Machine-learning estimates, not calculations

ML-estimated r2SCAN+rVV10 predicts that LaPt2(100) grown on NiSb2(010) has a W_sep of 2.3 J m⁻². ML-estimated r2SCAN+rVV10 gives LaRu2(111) grown on Al(111) a W_sep of 3.2 J m⁻².